Surrogate-model predictions

With estimated r2SCAN+rVV10, we obtain for cubic Cu(100) grown on tetragonal Ta2B(001) a W_sep of 4.35 J/m^2.

Calculations on orthorhombic PtSi(100) grown on orthorhombic WTe2(001) with estimated r2SCAN+rVV10 yield a W_sep of 0.75 J/m^2.